Machine-learning estimates, not calculations

surrogate r2SCAN+rVV10 run on LaTe (100) with a RuAl (100) overlayer finished: work of separation = 3.18 J/m^2
surrogate r2SCAN+rVV10 run on Ti2InN (0001) with a CoSi (111) overlayer finished: work of separation = 5.13 J/m^2
surrogate r2SCAN+rVV10 run on GaP (111)B with a CuS (0001) overlayer (remark: this method failed a lab check: work of separation) finished: work of separation = 1.61 J/m^2
surrogate r2SCAN+rVV10 run on Ba3In2O6 (001) with a CoSi (100) overlayer (remark: this method failed a lab check: work of separation) finished: work of separation = 1.83 J/m^2
surrogate r2SCAN+rVV10 run on Ag2BaS2 (0001) with a RbHoSe2 (0001) overlayer finished: work of separation = 0.67 J/m^2
surrogate r2SCAN+rVV10 run on Cmcm HfSi2(010) on I-42m Zr3GeO8(101) (remark: this method failed a lab check: work of separation) finished: work of separation = 2.17 J/m^2
surrogate r2SCAN+rVV10 run on YAlO3 (100) covered by Li (110) (remark: this method failed a lab check: a work of adhesion's change between two substrates) finished: work of separation = 1.34 J/m^2
surrogate r2SCAN+rVV10 run on Gd3NbO7 (100) with a NdPt2 (110) overlayer (remark: this method failed a lab check: work of separation) finished: work of separation = 2.24 J/m^2